Estimated by a model fitted to DFT

formula & space group & system & method & result \\
\hline
beta-Si$_3$N$_4$ & - & Ga-C pair ($\mathrm{Ga_{Si}}$–$\mathrm{C_{N}}$) & surrogate HSE06 & association energy for $\mathrm{C_{N}}$ (q = 0) + $\mathrm{Ga_{Si}}$ (q = -1) → ($\mathrm{C_{N}}$–$\mathrm{Ga_{Si}}$) (q = -1) (> 0 is attractive) -0.05 eV \\
GaSb & - & Cu-Lu pair ($\mathrm{Cu_{i}}$–$\mathrm{Lu_{Ga}}$) & ML-estimated HSE06 & association energy for Fermi level in the middle of the gap (> 0 is attractive) 0.13 eV \\
CuAu-I ordered InGaAs$_2$ & - & gallium divacancy ($\mathrm{v_{Ga}}$–$\mathrm{v_{Ga}}$), an ordered alloy & surrogate HSE06 & association energy for $\mathrm{v_{Ga}}$ (q = -1) + $\mathrm{v_{Ga}}$ (q = -1) + h⁺ → ($\mathrm{v_{Ga}}$–$\mathrm{v_{Ga}}$) (q = -1) (> 0 is attractive) 0.79 eV \\
monoclinic Ga$_2$O$_3$ & - & vacancy-W pair ($\mathrm{v_{O}}$–$\mathrm{W_{Ga}}$) & surrogate HSE06 & association energy for neutral pair from neutral constituents (> 0 is attractive) 0.46 eV \\
4H-SiC & P63mc & Nb on C's site next to interstitial Cu & ML-estimated HSE06 & association energy for $\mathrm{Nb_{C}}$ (q = +1) + $\mathrm{Cu_{i}}$ (q = +1) → ($\mathrm{Nb_{C}}$–$\mathrm{Cu_{i}}$) (q = +2) (> 0 is attractive) 0.16 eV \\
h-BN & - & N-Lu pair ($\mathrm{N_{i}}$–$\mathrm{Lu_{B}}$) & estimated HSE06 & association energy for neutral pair from neutral constituents (> 0 is attractive) 1.79 eV \\
bromellite (BeO) & - & K-Be pair ($\mathrm{K_{i}}$–$\mathrm{Be_{O}}$) & ML-estimated HSE06 & association energy for Fermi level in the middle of the gap (> 0 is attractive) 1.46 eV \\
ferroelectric orthorhombic HfO$_2$ & - & Si-Lu pair ($\mathrm{Si_{Hf}}$–$\mathrm{Lu_{Hf}}$) & ML-HSE06 & association energy for $\mathrm{Lu_{Hf}}$ (q = 0) + $\mathrm{Si_{Hf}}$ (q = +1) → ($\mathrm{Lu_{Hf}}$–$\mathrm{Si_{Hf}}$) (q = +1) (> 0 is attractive) 0.44 eV \\